ML-r2SCAN+rVV10 gives chromium ditelluride in #164 a direction-averaged coefficient of linear thermal expansion (CLTE) at 300 K of 13.8 ppm/K.

ML-r²SCAN gives Hf3Hg3P in #227 a direction-averaged coefficient of linear thermal expansion (CLTE) at 300 K of 12.8 ppm/K.

ML-r2SCAN, quasi-harmonic to first order gives Ag3YIn2(TaO4)6 in #2 an average linear CTE at 300 K (r2SCAN) of 5.1 ppm/K.

ML-r2SCAN+rVV10 gives Li2Sc2TiS6 in #12 a direction-averaged coefficient of linear thermal expansion (CLTE) at 300 K of 20.9 ppm/K.

ML-r2SCAN, quasi-harmonic to first order gives baria in #216 an average linear CTE at 300 K (r2SCAN) of 4.1 ppm/K.

ML-r2SCAN, quasi-harmonic to first order gives EuRu2P2 in #139 an average linear CTE at 300 K (r2SCAN) of 9.1 ppm/K.

ML-r2SCAN, quasi-harmonic to first order predicts that CaFeRhSb2 in #119 has an average linear CTE at 300 K (r2SCAN) of 13.9 ppm/K.

ML-r²SCAN gives Ca3Zn21SiO26 in #53 a direction-averaged coefficient of linear thermal expansion (CLTE) at 300 K of 5.5 ppm/K.

ML-r²SCAN predicts that Fe4Si3Ge9 in P1 has a direction-averaged coefficient of linear thermal expansion (CLTE) at 300 K of 9.2 ppm/K.

ML-r²SCAN predicts that KHf2N3O3 in I4/mmm has a direction-averaged coefficient of linear thermal expansion (CLTE) at 300 K of 10.5 ppm/K.

ML-r2SCAN, quasi-harmonic to first order predicts that Sc2AuZn3 in #69 has an average linear CTE at 300 K (r2SCAN) of 14.3 ppm/K.

ML-r²SCAN predicts that MnFe in #12 has a direction-averaged coefficient of linear thermal expansion (CLTE) at 300 K of 14.0 ppm/K.

ML-r²SCAN gives Hf6Al6N in #227 a direction-averaged coefficient of linear thermal expansion (CLTE) at 300 K of 8.1 ppm/K.

ML-r²SCAN gives La12Ni2Ir6Pt3 in #161 a direction-averaged coefficient of linear thermal expansion (CLTE) at 300 K of 9.7 ppm/K.

ML-r²SCAN gives Ti6Ga2C in #164 a direction-averaged coefficient of linear thermal expansion (CLTE) at 300 K of 8.0 ppm/K.

ML-r2SCAN, quasi-harmonic to first order gives Zr2Zn3Mg3 in #47 an average linear CTE at 300 K (r2SCAN) of 13.5 ppm/K.

ML-r2SCAN, quasi-harmonic to first order gives Be6SiGe2O12 in #2 an average linear CTE at 300 K (r2SCAN) of 3.0 ppm/K.

ML-r²SCAN predicts that lanthanum gallium oxide in #74 has a direction-averaged coefficient of linear thermal expansion (CLTE) at 300 K of 9.1 ppm/K.

ML-r2SCAN+rVV10 predicts that Nd3SbTe6 in #166 has a direction-averaged coefficient of linear thermal expansion (CLTE) at 300 K of 12.8 ppm/K.

ML-r²SCAN predicts that L10 CoPd has a direction-averaged coefficient of linear thermal expansion (CLTE) at 300 K of 14.2 ppm/K.

ML-r2SCAN, quasi-harmonic to first order predicts that Cs2LiLaF6 in Fm-3m has an average linear CTE at 300 K (r2SCAN) of 29.2 ppm/K.

ML-r2SCAN+rVV10, quasi-harmonic to first order predicts that Mg15Te4Se11 in P3m1 has an average linear CTE at 300 K (r2SCAN) of 5.4 ppm/K.

ML-r2SCAN, quasi-harmonic to first order gives CaZnIn4 in #63 an average linear CTE at 300 K (r2SCAN) of 21.1 ppm/K.

ML-r2SCAN, quasi-harmonic to first order predicts that NbRh3 in P63/mmc has an average linear CTE at 300 K (r2SCAN) of 7.6 ppm/K.